Machine-learning estimates for known or invented materials (not calculations)

crystal & theory & remark & result \\
\hline
amorphous Ga$_{11}$Te$_{55}$Se$_{34}$ & ML-r²SCAN+D3 & a learned potential made the glass & energy of formation per atom -0.06 eV/atom \\
amorphous 56Ta$_2$O$_5$·16.4Al$_2$O$_3$·27.6SrO & ML-r²SCAN+rVV10 & a learned potential made the glass & E 87 GPa \\